* junction between InGaAs (In content 75%) and AlAsSb (Sb content 50%), strained to In0.5Al0.5As (001): ML-HSE06 + SOC (remark: this method failed a lab check) conduction band offset (second layer relative to the first layer) 1.01 eV
* UO6S in P21/c: ML-r2SCAN+rVV10 shear modulus μ 20.0 GPa
* Pt3TaIn2 in P63: ML-r2SCAN plasma frequency ωp 2.91 eV
* amorphous Si–Sb–Te (23 at.% Si, 17 at.% Sb and 60 at.% Te): ML-r2SCAN+rVV10 (remark: a learned potential made the glass) volumetric mass density 4.85 g/cm3
* MgAgCs2F6 in P31: ML-HSE06 optical permittivity ε_opt 2.65
* IrTe2/Ga2AsSb(110) interface: ML-r2SCAN with HSE06 band edges (remark: this method failed a lab check) n-SBH 0.27 eV
* ZrSe in P-6m2: ML-r2SCAN+rVV10 bulk modulus 130 GPa
* AlAg3Y4 in R-3m, V_{Y}[0], Y-rich: ML-r2SCAN formation energy E_f 1.86 eV
* amorphous Si-Sr-O-N (cation ratio Si:Sr = 65:35, N/(N+O) = 0.31): an ML model of a learned potential volumetric mass density 3.38 g/cm3
* ScV2O6 in Cm, at 300 K: ML-r2SCAN phonon thermal conductivity of the isotopically pure crystal 2.56 W/(m K)
* Y3P2Sb4 in C2/m: ML-r2SCAN estimated energy gap 0.00 eV
* RuMnP2 in P21: ML-r2SCAN, quasi-harmonic to first order direction-averaged linear expansion coefficient αL(300 K) computed with the r2SCAN functional 8.7 ×10⁻⁶ K⁻¹